Estimates from a network trained on simulations for possibly hypothetical materials (not simulated directly)

| compound | space group | functional | remark | predicted E_gap [eV] |
|---|---|---|---|---|
| LiSbS₂ | C2/c | ML-HSE06 hybrid DFT | - | 1.1 |
| Rb₃VSe₃S | Pnma | ML-HSE06 hybrid DFT | - | 2.3 |
| LaIn₂Ga₂O₆(AsO₄) | R3̄ | ML-HSE06 hybrid DFT | - | 3.7 |
| HYO₂ | P2₁2₁2₁ | ML-HSE06 hybrid DFT | - | 6.5 |
| Na₂ZrO₃ | Cmmm | ML-HSE06 hybrid DFT | - | 5.6 |
| AlSb₂AsSe₃S₄ | P4̄2c | ML-HSE06 hybrid DFT | - | 1.8 |
| Ba₆As₈W₃O₁₁ | R3m | ML-evGW0 | - | 1.5 |
| Co₃Cu₂Mo₃F₁₇ | P1̄ | ML-HSE06 hybrid DFT | - | 1.4 |
| ordered InSb₀.₂P₀.₈ | I4̄ | ML-HSE06 hybrid DFT | - | 1.1 |
| Fr3OsO4 | I4/mmm | ML-HSE06 hybrid DFT | - | 1.7 |
| MgB₄O₇ | Ama2 | ML-HSE06 hybrid DFT | - | 8.8 |
| Tl₃Rb₂InBr₆ | C2/m | ML-HSE06 hybrid DFT | - | 3.0 |
| Li₂BeSiTe₄ | I4̄2m | an ML model of an optimally tuned hybrid with spin-orbit coupling | - | 1.8 |
| Nb₂Al₂Cd₂P₂O₁₅ | C2/c | ML-HSE06 hybrid DFT | - | 4.9 |
| (NF3)2·HF | C2 | ML-HSE06 hybrid DFT | - | 8.8 |
| Cs₃ZrTa₃Se₇O₃₁ | P3̄m1 | ML-HSE06 hybrid DFT | - | 4.8 |
| La₄Co₃MnO₁₂ | Amm2 | ML-HSE06 hybrid DFT | - | 1.0 |
| LaMg₆ScAs₆ | Pnnm | ML-HSE06 hybrid DFT | - | 1.1 |
| SrTbP₂O₇·2H₂O | P2₁/c | ML-HSE06 hybrid DFT | 4f levels left out | 6.9 |
| Li3CrH2O2 | Cmmm | ML-HSE06 hybrid DFT | - | 4.1 |
| HgZn₂MnS₄ | I4̄2m | ML-HSE06 hybrid DFT | - | 2.3 |
| SnMoO₂ | P2/c | ML-HSE06 hybrid DFT | - | 0.0 |
| Ce₂CdN₂S₂ | P4₂/nmc | ML-HSE06 hybrid DFT | - | 1.8 |
| NaCaSrSbO | P4/nmm | ML-HSE06 hybrid DFT | - | 1.4 |
| Li₃TaSeS₃ | Pm | ML-HSE06 hybrid DFT | - | 3.5 |
| Lu₄Hf₆V₃O₂₀ | Cmmm | ML-HSE06 hybrid DFT | - | 0.6 |
| TlGa₃₁Ge₁₆S₁₆ | P2 | ML-HSEsol | - | 1.1 |
| ordered Mg₀.₄Hg₀.₂Zn₀.₄Se | P1 | ML-DD-RSH-CAM with spin-orbit coupling | - | 2.7 |
| Na2NiReO6 | Amm2 | ML-HSE06 hybrid DFT | - | 1.2 |
| MgMnTe₄ | P2₁/c | ML-HSE06+D3 | - | 1.1 |
| Cs₃Na₃TeSeS | Fm3̄m | ML-HSE06 hybrid DFT | - | 3.0 |
| BiAs₃S₆ | P2₁/m | ML-HSE06 hybrid DFT | - | 1.3 |